Rough figures, taken from calculations and perturbed at random.

Checked the approximate HSE06 metastable (2+/+) double donor level below the conduction band for the silicon-fluorine pair (Si_Ga–F_N) in α-gallium mononitride and got about 1.12 eV.
Estimated work of separation per unit area for P63/mmc WB2(0001) on P-3m1 CaZn2As2(0001) (remark: this method failed a lab check: work of separation) (approximate r²SCAN+rVV10): 2.9 J m⁻².
For the conduction band step from La2O2Se to MoO3 of Pnma MoO3(100) on P-3m1 La2O2Se(0001), approximate r²SCAN+rVV10 with HSE06 band edges yields about -3.54 eV.
The value we adopt for the approximate HSE06 (+/0) donor level above the valence band of the tin-indium pair (Sn_Si–In_Si) in diamond cubic elemental silicon (Fd-3m) (remark: at or just beyond a band edge in HSE06) is -0.2 eV.
If approximate HSE06 is used for diffusion of interstitial carbon in hafnium(IV) silicate (HfSiO4) (I41/amd, zircon-type, charge state -2), the resulting migration barrier along [1 0 0] is about 1.49 eV.
With approximate r2SCAN, the E(Si site, 2nd Si0.5Ge0.5 atomic layer) − E(main interface site) for substitutional Ga on Ge or Si sites at the Si0.5Ge0.5/Si(110) interface (1.19×10¹⁴ cm⁻²) (remark: the alloy is an ordered stand-in) is about 0.0 eV.
Our approximate HSE06 estimate of the metastable (+/0) donor level below the conduction band for Mg on Si's site next to a vacancy of N in beta-Si3N4 (P63/m) is about 3.67 eV.
Within the approximate r2SCAN approximation, the migration barrier in all three dimensions for vacancy-mediated tungsten diffusion on the zirconium sublattice in zirconium(III) nitride (ZrN) (Fm-3m, rock-salt) (remark: The lowest form has the vacancy as far from the guest as the definition allows, so they may repel, and be kept together only by the definition) takes the value about 3.6 eV.
For crystalline TaZrC2 on amorphous HfO2 with 7 O/nm² between them (remark: a learned potential made the glass), we find the approximate r2SCAN ideal work of separation with unrelaxed surfaces to be about 1.94 J m⁻².
Within the approximate r2SCAN approximation, the interfacial segregation energy (Si bulk reference) for Ge on (001) Si with P substitution for either Ge or Si at the interface (1.69×10¹⁴ cm⁻²) takes the value 0.02 eV.
Modelling the lithium-sulfur pair (Li_i–S_O) in monoclinic hafnium(IV) oxide (P21/c) (remark: some electrons of S_O–Li_i(0) may be the host's own; a level of S_O–Li_i may be missing) with approximate HSE06, one finds that the E_bind for neutral pair from neutral constituents (positive = bound) is about 0.36 eV.
Approximate HSE06 predicts the E_bind for neutral pair from neutral constituents (positive = bound) for N on Si's site next to Pt on Si's site in diamond cubic Si (Fd-3m) to be 1.3 eV.
The entry for diffusion of interstitial indium in magnesium monoxide (MgO) (Fm-3m, rock-salt, charge state +1) records the approximate HSE06 migration barrier in all three dimensions as about 1.10 eV.
